Machine-learning estimates, not calculations

Crystal & Theory & Remark & Ideal work of separation [J/m^2] \\
\hline
orthorhombic Nb$_2$C (100) on a rhombohedral RbLuS$_2$ (0001) substrate & ML-estimated r2SCAN+rVV10 & this method failed a lab check: work of separation & 0.24 \\
orthorhombic HfSi (001) on an orthorhombic VB (111) substrate & ML-estimated r2SCAN+rVV10 & - & 3.3 \\
rhombohedral La$_2$GeI$_2$ (0001) on a rhombohedral YOF (0001) substrate & ML-estimated r2SCAN+rVV10 & - & 0.18 \\
cubic LaZn (110) on an orthorhombic MgSiN$_2$ (010) substrate & ML-estimated r2SCAN+rVV10 & this method failed a lab check: work of separation & 1.68 \\
tetragonal NbP (001) on a trigonal La$_2$O$_3$ (0001) substrate & ML-estimated r2SCAN+rVV10 & this method failed a lab check: work of separation & 2.2 \\
cubic ZnGa$_2$O$_4$ (100) on a monoclinic NdSe$_2$ (100) substrate & ML-estimated r2SCAN+rVV10 & - & 1.57 \\
cubic MgRh$_2$O$_4$ (100) on a cubic NaBr (100) substrate & ML-estimated r2SCAN+rVV10 & - & 1.1 \\
film of Pt$_3$Sn (111) on Ga-terminated Ti$_2$GaC (0001) & ML-estimated r2SCAN+rVV10 & this method has passed no lab check, and failed one on pairs that react & 3.24 \\
film of Ca (111) on B-terminated ReB$_2$ (0001) & ML-estimated r2SCAN+rVV10 & this method has passed no lab check, and failed one on pairs that react & 2.74 \\
cubic ScPt (110) on an A15 Nb$_3$Au (110) substrate & ML-estimated r2SCAN+rVV10 & - & 3.39 \\
R-3m Ba3V2O8(0001) on P4/nmm AgLaOS(001) & ML-estimated r2SCAN+rVV10 & - & 0.85 \\
tetragonal ZrAl$_3$ (001) on a monoclinic ZrSe$_3$ (001) substrate & ML-estimated r2SCAN+rVV10 & this method failed a lab check: work of separation & 1.17 \\
Fm-3m LaH2(111) on R-3m RbLuSe2(0001) & ML-estimated r2SCAN+rVV10 & this method failed a lab check: work of separation & 0.17 \\
hexagonal Sc$_5$Si$_3$ (10$\bar{1}$0) on a fcc Au (111) substrate & ML-estimated r2SCAN+rVV10 & - & 3.48 \\
orthorhombic GeAsSe (001) on a scheelite-type CaZnF$_4$ (001) substrate & ML-estimated r2SCAN+rVV10 & - & 0.38 \\
bcc Ta (110) on an orthorhombic V$_6$Si$_5$ (110) substrate & ML-estimated r2SCAN+rVV10 & - & 4.55 \\